At the ML-r²SCAN level, the calcium–lanthanum anti-site defect pair in CaLa₅Pt₆ (space group C2/m) (charge: 0) shows a formation energy of a pair of neighbouring anti-site defects of -0.13 eV.
At the ML-r²SCAN level, Al and Co on each other's sites in CoGaAl (space group Pnma) (charge: 0) shows a formation energy of a pair of neighbouring anti-site defects of 1.67 eV.